Machine-learning estimates, not calculations

{"compound": "PdGa(100) (P213)/TaAs(001) (I41md) interface", "method": "ML-predicted r2SCAN+rVV10", "work of separation [J/m²]": 3.91}
{"compound": "SrH2(001) (Pnma)/BP(111)B (F-43m) interface", "method": "ML-predicted r2SCAN+rVV10", "work of separation [J/m²]": 1.15}
{"compound": "Pm-3m VTc(111) on Cmcm ScGe(001)", "method": "ML-predicted r2SCAN+rVV10", "work of separation [J/m²]": 3.72}
{"compound": "BeF2(10-10) (P3121)/MgWO4(010) (P2/c) interface", "method": "ML-predicted r2SCAN+rVV10", "work of separation [J/m²]": 1.3}
{"compound": "CoB(110) (Pnma)/ThOS(001) (P4/nmm) interface", "method": "ML-predicted r2SCAN+rVV10", "remark": "this method failed a lab check: work of separation", "work of separation [J/m²]": 1.49}
{"compound": "R-3c Ga2O3(10-11) on P21/m TiS3(10-1)", "method": "ML-predicted r2SCAN+rVV10", "work of separation [J/m²]": 0.64}
{"compound": "R-3m Ba3Nb2O8(01-12) on Pnma CuSbS2(001)", "method": "ML-predicted r2SCAN+rVV10", "work of separation [J/m²]": 0.67}
{"compound": "KMgF3(110) (Pm-3m)/ZnGeAs2(110) (I-42d) interface", "method": "ML-predicted r2SCAN+rVV10", "work of separation [J/m²]": 0.63}
{"compound": "Mo5Si3(110) (I4/mcm)/LaRh(111) (Cmcm) interface", "method": "ML-predicted r2SCAN+rVV10", "work of separation [J/m²]": 2.99}
{"compound": "Fm-3m ScSb(100) on Pm-3m CsBr(110)", "method": "ML-predicted r2SCAN+rVV10", "remark": "this method failed a lab check: work of separation", "work of separation [J/m²]": 0.37}
{"compound": "Au(111) (Fm-3m)/Ca4As2O(101) (I4/mmm) interface", "method": "ML-predicted r2SCAN+rVV10", "remark": "this method failed a lab check: work of separation", "work of separation [J/m²]": 1.44}
{"compound": "Pd7Se4(100) (P21212)/ThN(100) (Fm-3m) interface", "method": "ML-predicted r2SCAN+rVV10", "work of separation [J/m²]": 2.86}
{"compound": "Ag(110) (Fm-3m)/Co2MnAl(110) (Fm-3m) interface", "method": "ML-predicted r2SCAN+rVV10", "work of separation [J/m²]": 2.69}
{"compound": "TiN(001)/HfN(110) (rock salt type) interface", "method": "ML-predicted r2SCAN+rVV10", "remark": "this method has passed no lab check, and failed one on pairs that react", "work of separation [J/m²]": 2.44}
{"compound": "Sn(100) on Mo-ended Mo3Si(001) (A15 structure)", "method": "ML-predicted r2SCAN+rVV10", "remark": "this method has passed no lab check, and failed one on pairs that react", "work of separation [J/m²]": 2.62}
{"compound": "PtSi(011) (Pnma)/Mn3Ga(001) (I4/mmm) interface", "method": "ML-predicted r2SCAN+rVV10", "work of separation [J/m²]": 3.02}
{"compound": "PtSe2(0001) (P-3m1)/YGe3(010) (Cmcm) interface", "method": "ML-predicted r2SCAN+rVV10", "work of separation [J/m²]": 1.76}
{"compound": "SrSe(100) (Fm-3m)/WS2(0001) (P63/mmc) interface", "method": "ML-predicted r2SCAN+rVV10", "work of separation [J/m²]": 0.31}
{"compound": "Ga4GeO8(20-1) (C2/m)/MgTiO3(0001) (R-3) interface", "method": "ML-predicted r2SCAN+rVV10", "work of separation [J/m²]": 0.7}
{"compound": "Ni2Si(100) (Pnma)/RbTmO2(10-14) (R-3m) interface", "method": "ML-predicted r2SCAN+rVV10", "remark": "this method failed a lab check: work of separation", "work of separation [J/m²]": 1.68}
{"compound": "Ir3Si(101) (I4/mcm)/BeO(0001)A (P63mc) interface", "method": "ML-predicted r2SCAN+rVV10", "remark": "this method failed a lab check: work of separation", "work of separation [J/m²]": 2.02}
{"compound": "Pm-3m YPt3(100) on Pm-3m LuPd(111)", "method": "ML-predicted r2SCAN+rVV10", "work of separation [J/m²]": 4.2}
{"compound": "Co2Si(100) (Pnma)/Mo3Ga(110) (Pm-3n) interface", "method": "ML-predicted r2SCAN+rVV10", "work of separation [J/m²]": 5.39}
{"compound": "CoPt(001) (P4/mmm)/IrGe(011) (Pnma) interface", "method": "ML-predicted r2SCAN+rVV10", "work of separation [J/m²]": 3.38}
{"compound": "Pt2Si3(10-10) (P63/mmc)/BaTiO3(100) (P4mm) interface", "method": "ML-predicted r2SCAN+rVV10", "remark": "this method failed a lab check: work of separation", "work of separation [J/m²]": 1.4}
{"compound": "Cmcm CaAg(010) on P6/mmm AlB2(0001)", "method": "ML-predicted r2SCAN+rVV10", "work of separation [J/m²]": 2.18}
{"compound": "YIr2(110) (Fd-3m)/ZrIr3(100) (Pm-3m) interface", "method": "ML-predicted r2SCAN+rVV10", "work of separation [J/m²]": 4.55}
{"compound": "P-6m2 WN(10-12) on P4/nmm SrHCl(001)", "method": "ML-predicted r2SCAN+rVV10", "remark": "this method failed a lab check: work of separation", "work of separation [J/m²]": 0.63}
{"compound": "Fm-3m PbTe(100) on P63mc CdS(10-10)", "method": "ML-predicted r2SCAN+rVV10", "work of separation [J/m²]": 0.46}
{"compound": "As2Te3(100) (C2/m)/RbErS2(0001) (R-3m) interface", "method": "ML-predicted r2SCAN+rVV10", "work of separation [J/m²]": 0.28}
{"compound": "Ca4Sb2O(001) (I4/mmm)/TeO2(101) (P41212) interface", "method": "ML-predicted r2SCAN+rVV10", "work of separation [J/m²]": 1.08}
{"compound": "Cs(111) (Im-3m)/BN(0001) (P63/mmc) interface", "method": "ML-predicted r2SCAN+rVV10", "remark": "this method failed a lab check: work of separation", "work of separation [J/m²]": 0.23}